ML estimates for possibly hypothetical materials (not first-principles results):

We ran ML-r2SCAN+D3 on a-Sb0.34Se0.3Te0.24Ge0.12 (remark: a learned potential made the glass) and found that its energy of formation is -0.06 eV atom⁻¹.
When a-SiTiOx (Si:Ti = 78:22) is calculated with ML-r2SCAN (remark: a learned potential made the glass), the energy of formation is -2.94 eV atom⁻¹.
When a-Sc0.48Si0.37Y0.15O1.69 is calculated with ML-r2SCAN (remark: a learned potential made the glass), the energy of formation is -3.40 eV atom⁻¹.
When amorphous Al10Ge6S68As16 is calculated with ML-r2SCAN+D3 (remark: a learned potential made the glass), the energy of formation is -0.26 eV atom⁻¹.
We ran ML-r2SCAN on amorphous tantalum yttrium scandium oxynitride (Ta0.61Y0.21Sc0.18O1.896N0.143) (remark: a learned potential made the glass) and found that its energy of formation is -3.00 eV atom⁻¹.
When a-Te0.69Al0.23Ti0.08O1.89 is calculated with ML-r2SCAN (remark: a learned potential made the glass), the energy of formation is -1.90 eV atom⁻¹.
When a-S0.42Ge0.38Te0.13Ga0.07 is calculated with ML-r2SCAN+D3 (remark: a learned potential made the glass), the energy of formation is -0.22 eV atom⁻¹.
We ran ML-r2SCAN on a-Al0.52Si0.3La0.18O1.65 (remark: a learned potential made the glass) and found that its energy of formation is -3.19 eV atom⁻¹.
We ran ML-r2SCAN+D3 on a-Te0.48As0.36Se0.09Si0.07 (remark: a learned potential made the glass) and found that its energy of formation is 0.07 eV atom⁻¹.
When amorphous silicon germanium oxynitride (Si0.95Ge0.05O1.607N0.262) is calculated with ML-r2SCAN (remark: a learned potential made the glass), the energy of formation is -2.56 eV atom⁻¹.
When a-S0.92Ge0.06Sb0.02 is calculated with ML-r2SCAN+D3 (remark: a learned potential made the glass), the energy of formation is -0.02 eV atom⁻¹.
When a-Si0.81Ge0.19 is calculated with ML-r2SCAN+D3 (remark: a learned potential made the glass), the energy of formation is -0.48 eV atom⁻¹.